Estimated by a model fitted to DFT

compound & functional & remark & work of separation [J/m²] \\
\hline
Zr (0001) [P6$_3$/mmc]/ZnO (0001)A [P6$_3$mc] & ML-r²SCAN+rVV10 & this method failed a lab check: work of separation & 4.97 \\
ZrH$_2$ (112) [I4/mmm]/MnAl (001) [P4/mmm] & ML-r²SCAN+rVV10 & - & 2.73 \\
ScSi (010) [Cmcm]/Os (10$\bar{1}$0) [P6$_3$/mmc] & ML-r²SCAN+rVV10 & - & 3.8 \\
Pbca ZnSb(100) on Pnma SrCaGe(001) & ML-r²SCAN+rVV10 & - & 1.05 \\